Estimates, from a fitted model

For each compound: ML-estimated lattice parameter c [ångströms]; ML-estimated fusion temperature [K]
Ba5Ga4Bi5 (P4nc): 8.35, 1118
Mn₀.₂₃Co₀.₇₇Sb₂O₄ (P4₂/mbc): 6.43, 1080
MoS₁.₉₂Se₀.₀₈ (P6₃/mmc): 13.21, 1546
SrLi₄ (P6₃/mmc): 9.18, 496
CoI₃ (R-3): 12.92, 576
Zr₂GeIn₀.₃₇O₀.₆₃ (P6₃/mmc): 13.10, 1944
EuCu₀.₇₅Ni₀.₂₅Sb (P6₃/mmc): 9.44, 1430
LiTaS₂ (P-3m1): 10.62, 1754
Mo4Ru (P4/nmm): 6.57, 2221
BaTiAs₂ (P4/nmm): 10.02, 1724
Na10Fe6In3 (P42/mnm): 8.00, 711
LiSi₆Pt₆ (P6/mmm): 6.50, 1478
Ti₀.₉Gd₀.₁O₂ (I4₁/amd): 10.65, 1907
HfZrCl6 (R-3m): 12.39, 858
CrCoF₆ (R-3m): 15.33, 858
Cr₂Sn₂PdO₂ (R-3m): 17.61, 1303